## monoclinic ordered ZnGeAs1.5P0.5 (C2, no. 5), C dopant on a P site
ML-hybrid DFT (HSE06) results
remark: further charges may be stable
transition level below conduction band (0/-1): 1.35 eV

## tetragonal CuAlTe2 (I-42d, no. 122), N dopant on a Te site
ML-r²SCAN+rVV10 with HSE06 band edges results
remark: further charges may be stable
transition level below conduction band (0/-1): 2.23 eV